Rough figures, taken from calculations and perturbed at random.

In approximate PBE0, the transition level above valence band (+1/0) associated with F on O's site next to interstitial F in monoclinic ZrO2 (P21/c) (remark: F_O–F_i can rearrange into a lower defect) is 1.26 eV.
With the approximate hybrid DFT (HSE06) functional, the transition level above valence band (+2/0) for a H–vacancy defect pair (H_i–V_N) in β-Si3N4 (P6_3/m, #176) (remark: the host may rearrange around v_N–H_i(0)) works out to about 1.7 eV.
Within the approximate DFT (r2SCAN) approximation, the transition level above valence band (+2/+1) for a vacancy–Ge defect pair (V_C–Ge_Si) in 4H-SiC (P6_3mc, #186) takes the value about 0.8 eV.
Within approximate DFT (r2SCAN), the transition level above valence band (-1/-2) for a vacancy–Cl defect pair (V_Al–Cl_O) in corundum (Al2O3) (remark: Cl_O–v_Al can rearrange into a lower defect) comes to about 1.51 eV.
The table lists the approximate DFT (r2SCAN) transition level above valence band (0/-1) for Cu incorporated on the Zn sublattice in wurtzite ZnO (remark: at or just beyond a band edge in HSE06) as 1.65 eV.
Note on S on N's site next to a vacancy of Ga in wurtzite GaN (P63mc) (remark: S_N–v_Ga can rearrange into a lower defect): transition level above valence band (-1/-2) with approximate hybrid DFT (HSE06) is about 2.2 eV.
For the transition level above valence band (-1/-2) for Si incorporated on the Hf sublattice in monoclinic HfO2 (P2_1/c, #14) (remark: some electrons of Si_Hf(-2) may be the host's own), the approximate PBE0 value is about 5.63 eV.
If you need the transition level above valence band (+1/0) for a Ti–N defect pair (Ti_Ga–N_O) in beta-Ga2O3, approximate PBE0 gives 2.37 eV.
In this work, the transition level above valence band (+3/+2) for an Y–C defect pair (Y_Zr–C_O) in HfZrO4 (Pc, #7, an ordered alloy) (remark: the host may rearrange around C_O–Y_Zr(+3)) at the approximate DFT (r2SCAN) level is about 1.6 eV.
We consider a Mg–B defect pair (Mg_Si–B_Si) in beta-Si3N4, for which the approximate PBE0 transition level above valence band (0/-2) is 1.8 eV.
For a Cu–Ca defect pair (Cu_i–Ca_Hf) in baddeleyite-type HfO2, the transition level above valence band (-1/-3) expected from approximate hybrid DFT (HSE06) is 4.99 eV.
